Estimates, from a fitted model

Table. ML-estimated Debye characteristic temperature [K].
AsSeZr is 346
GeLuNi is 300
CsCu3Ir4O12 is 345
BaFe2Sb2 is 245
BCr3Mn2 is 606
Ca0.47Sr0.53Pd3P is 225
NiSF4 is 331
LiCaP is 495